Task: estimate the ML model of a learned potential result for a-Si-Al-O (cation ratio Si:Al = 84:16).
Answer: density 2.24 g/cm³

Task: estimate the ML-r2SCAN+rVV10 result for a-Sn-In-W-O (cation ratio Sn:In:W = 41:32:27) (remark: a learned potential made the glass).
Answer: density 6.70 g/cm³

Q: What does ML-r2SCAN+U give for a pair of Mg_Sn and Sn_Mg antisite defects in LaMgCrSnO6 [Pc] (charge: 0)?
A: The energy to exchange two nearby atoms is 0.76 eV.

Q: What does ML-r2SCAN give for the (151) surface of CoAlB [Amm2]?
A: The work function is 4.62 eV.

Q: What does ML-r2SCAN+rVV10 give for NaAsS [Pc]?
A: The bulk modulus is 24.5 GPa.

Q: What does ML-r2SCAN give for DyMnAl [P-6]?
A: The phonon-limited resistivity at 300 K is 113 μΩ cm.

Task: estimate the ML-r2SCAN+U result for CsZnCoF6 [Imma].
Answer: electron effective mass 13.6 electron masses

Task: estimate the ML-r2SCAN result for Na3Bi2V3O12 [C2/c] (temperature: 300).
Answer: mean lattice thermal conductivity with one isotope of each element at 300 K by the Boltzmann equation in r2SCAN 0.97 W/(m K)

Q: What does ML-r2SCAN give for a neutral nickel vacancy in MgNiS2 [P4/nmm] (Ni-rich conditions)?
A: The formation energy is 1.44 eV.

Task: estimate the ML-r2SCAN+rVV10 result for the (001) CaCu2Si2 surface [I4/mmm].
Answer: work function 2.84 eV

Task: estimate the ML-RPBE result for the (0001) surface of Ca4Y13Ag8Ir6 [R-3m].
Answer: adsorption energy of H by RPBE -0.52 eV

Q: What does ML-r2SCAN give for Mo-W amorphous alloy (23 at.% W, balance Mo) (remark: a learned potential made the glass)?
A: The density is 12.01 g/cm³.

Q: What does ML-r2SCAN give for the (213) Hf6Si2NiIrRu surface [I4mm]?
A: The surface energy is 1.99 J/m².

Task: estimate the ML-r2SCAN result for ordered K1.5Na1.5AsO4 [P-1].
Answer: predicted band gap 4.22 eV

Q: What does ML-r2SCAN+rVV10 give for bilayer PbBi2Te2S2 (remark: this method failed a lab check)?
A: The work of separation is 0.291 J/m².

Q: What does ML-r2SCAN with HSE06 band edges give for a nitrogen vacancy in C24H31BN9Tl [R3m] (remark: further charges may be stable)?
A: The transition level above valence band (+1/0) is 1.38 eV.

Task: estimate the ML-DD-r2SCANH with spin-orbit coupling result for Ba8Re2NiSn8O22 [Pbcm].
Answer: predicted band gap 1.77 eV

Q: What does ML-r2SCAN give for Y5Zr4Sc5O2 [R3m]?
A: The formation energy is -0.73 eV per atom.

Task: estimate the ML-HSE06 with spin–orbit coupling result for the SiGe (81.25% Ge)–SiGe (40.625% Ge) heterointerface, pseudomorphic on GaAs(001) (remark: this method failed a lab check).
Answer: hole barrier from the first layer into the second 0.24 eV

Q: What does ML-r2SCAN give for the (100) Co2NiC surface [Pnma]?
A: The work function is 4.69 eV.

Task: estimate the ML-r2SCAN with hybrid band edges result for the a-Al0.8Ba0.2O1.4/GaN interface (remark: a learned potential made the glass; this method failed a lab check).
Answer: electron barrier 2.39 eV

Task: estimate the ML-r2SCAN result for W3Pt3SiP2 [P-62m].
Answer: bulk modulus 261 GPa

Q: What does ML-r2SCAN+rVV10 give for a-Te-Sb-Ge-P (20 at.% Sb, 10 at.% Ge and 7 at.% P, balance Te) (remark: a learned potential made the glass)?
A: The density is 5.58 g/cm³.

Q: What does ML-r2SCAN+U give for BiFe(GaO3)2 [R-3]?
A: The bulk modulus is 167 GPa.

Q: What does ML-r2SCAN+rVV10 give for CrMgO2(OH)2 [Pm]?
A: The predicted band gap is 1.75 eV.

Task: estimate the ML-HSE06 with spin–orbit coupling result for Si0.875Ge0.125/ZnS0.25Se0.75 on GaAs(001) (remark: this method failed a lab check).
Answer: hole barrier from the first layer into the second 0.94 eV

Q: What does ML-r2SCAN with HSE06 band edges give for NbRh3 on Si(001), with segregated Se (remark: this method failed a lab check)?
A: The electron barrier is 0.50 eV.

Task: estimate the ML-r2SCAN result for Ba4Zn4Ir19 [I-42m].
Answer: bulk modulus 171 GPa

Q: What does ML-r2SCAN+rVV10 give for a-In-Si-Ge-O (cation ratio In:Si:Ge = 48:43:9) (remark: a learned potential made the glass)?
A: The density is 4.63 g/cm³.

Task: estimate the ML-r2SCAN+rVV10 with HSE06 band edges result for the PbF2(110) (Fm-3m)/C(111) (Fd-3m) interface, coincidence cell 2.
Answer: valence offset (film less substrate) -0.62 eV

Task: estimate the ML model of a dielectric-dependent hybrid with spin–orbit coupling result for SrSn0.5Ti0.5O3/BaZr0.5Ti0.5O3 on KTaO3(001) (remark: this method failed a lab check).
Answer: hole barrier from the first layer into the second -0.23 eV

Task: estimate the ML-r2SCAN result for FePtZn [Imma].
Answer: shear modulus 65 GPa